Estimated by a model fitted to DFT

Crystal  Symmetry  System  Functional  Remark  Result
monoclinic HfO2  -  Sc on Hf's site next to Ta on Hf's site  surrogate HSE06  -  binding energy (Fermi level at the host's own trapped hole's level) -0.09 eV
rutile SnO2  -  one Sc atom in place of a host Sn atom as a nearest neighbour of the La_Sn substitutional defect  surrogate HSE06  -  charge-neutral pair binding energy 0.96 eV
MgO  Fm-3m  Na_Mg substitution paired with an extra, interstitial C atom  surrogate HSE06  shallow levels aren't counted  thermodynamic charge transition level (-2/-3) from the valence band 5.83 eV
corundum (Al2O3)  -  Na occupying one Al site with Cu at an interstitial site as its nearest neighbour  ML-estimated HSE06  -  pair binding energy at total charge +3 1.18 eV
orthorhombic Si2N2O  -  nearest-neighbour configuration of one Sb atom in place of a host Si atom and a vacant N site  ML-HSE06  shallow levels aren't counted  energy of the +2/+1 transition above the valence band top 1.69 eV
ZnSe  F-43m  migration of interstitial Ge, zinc-blende, charge +2  ML-r2SCAN  -  migration energy 0.81 eV
Au  Fm-3m  F migration by the interstitial mechanism, fcc  ML-estimated r2SCAN  -  hopping barrier for long-range diffusion 0.34 eV
zinc-blende CdTe  -  Co atom at an interstitial site beside an I_Te substitution  estimated HSE06  shallow levels aren't counted  ε(+2/0) − E_V 1.43 eV